Machine-learning estimates for materials that may not exist (not first-principles results)

glassy Sb0.54Bi0.46; ML-r2SCAN with HSE06's shift (remark: a learned potential made the glass; this method failed a lab check); estimated optical band gap (Tauc) 0.6 eV
glassy Ta0.89Li0.11O2.28; ML-r2SCAN with HSE06's shift (remark: a learned potential made the glass; this method failed a lab check); estimated optical band gap (Tauc) 4.7 eV
glassy Si0.61K0.3Zr0.09O1.55; ML-r2SCAN with HSE06's shift (remark: a learned potential made the glass; this method failed a lab check); estimated optical band gap (Tauc) 5.9 eV
glassy silicon magnesium boron phosphorus oxynitride (Mg/(Si+Mg+B+P) = 0.25, B/(Si+Mg+B+P) = 0.2, P/(Si+Mg+B+P) = 0.15, N/(N+O) = 0.3); ML-r2SCAN with HSE06's shift (remark: a learned potential made the glass; this method failed a lab check); estimated optical band gap (Tauc) 5.6 eV